A fitted model's guesses for real and hypothetical materials (not calculations).

At the ML-r2SCAN+rVV10 with HSE06 band edges level, Ni(001) on a CaWO4(112) substrate shows a ΦBn of 1.36 eV.

According to ML-r2SCAN, a TbGeO3Cl(001) slab (C2/m) (from the bulk band edges) (remark: 4f levels left out) has a VBM depth below vacuum of 8.02 eV.

At the ML-r2SCAN+rVV10 level, the (001) surface of Cd4AlPTe4 (P21) shows a surface energy σ of 0.41 J m⁻².

At the ML-r2SCAN+rVV10 level, Rh(111) on a Ti-terminated Ti2AlC(0001) substrate (remark: this method failed a lab check) shows an interface separation energy of 6.28 J m⁻².

According to ML-r2SCAN+U, Co2NiCO6 (R3) has a formation enthalpy of -1.24 eV per atom.

At the ML-r2SCAN level, Co2Sb3Ir8Pt3 (Cmm2) shows a shear modulus of 98 GPa.

At the ML-HSE06 level, HgZn3S4 (P1) shows an estimated band gap of 2.45 eV.

At the ML-r2SCAN+rVV10 level, monolayer Bi2Se3 on Ag(110) shows a Wad (unrelaxed) of 0.84 J m⁻².

According to ML-r2SCAN, KBa5LiNd3F21 (R3m) has an effective mass of electrons of 1.96 m0.

According to an ML model of a dielectric-dependent hybrid + spin-orbit coupling, La0.5Bi0.5Al0.75Sc0.25O3/K0.5Ag0.5SbO3 on LaScO3(001) (remark: this method failed a lab check) has a conduction band step from the first layer to the second layer of -2.81 eV.

At the ML-r2SCAN level, LaHfF7 (P2_1) shows a bulk modulus K of 39.9 GPa.

According to ML-r2SCAN, Pt3Ba on amorphous ZrO2 (remark: a learned potential made the glass; this method failed a lab check) has an effective metal work function of 3.87 eV.

At the ML-r2SCAN+rVV10 with HSE06 band edges level, hexagonal InN(0001)A with a body-centered tetragonal In(101) overlayer (remark: this method failed a lab check) shows a ΦBn of -0.66 eV.

According to ML-r2SCAN, a MnNiAl12(11-21) slab (P6_322) has a WF of 4.22 eV.

At the ML-r2SCAN level, TaPt2Zn (P4/mmm) shows an estimated band gap of 0.00 eV.

At the ML-r2SCAN with HSE06 band edges level, α-Ga2O3(0001) with a Ti3SiC2 overlayer (remark: this method failed a lab check) shows a ΦBn of -0.19 eV.

At the ML-r2SCAN+rVV10 level, LiRh2Zn3 (Cmmm) shows a shear modulus of 66 GPa.

At the ML-r2SCAN+U level, Mg3FeCl8 (R3m) shows an effective mass of electrons of 23.0 m0.

At the ML-r2SCAN level, a stack with a mixed oxide of boron (75%) and europium (25%) between amorphous SiO2 and amorphous HfO2 (remark: a learned potential made the glass; this method failed a lab check; the HfO2 is largely crystalline) shows a threshold voltage shift of -0.270 V.

At the ML-r2SCAN, quasi-harmonic to first order level, PbTe3 (I4/mmm) shows a direction-averaged linear expansion coefficient αL(300 K) computed with the r2SCAN functional of 22.3 ppm/K.

According to ML-r2SCAN+rVV10, the (11-21) surface of ThFe2Zn3 (P6/mmm) has a surface energy σ of 1.70 J m⁻².

At the ML-r2SCAN+rVV10 level, SrLa2Er3Cu3Se9 (Cmcm) (remark: without LO-TO splitting) shows an ω_max(Γ) of 214 cm^-1.

According to ML-r2SCAN, a neutral Ti vacancy in TiPd3Al2 (P2/m) (Ti-rich) has a defect formation enthalpy ΔHf of 1.45 eV.

At the ML-r2SCAN+rVV10 level, 1L-WS2/ZrSiTe shows a Wad (unrelaxed) of 0.28 J m⁻².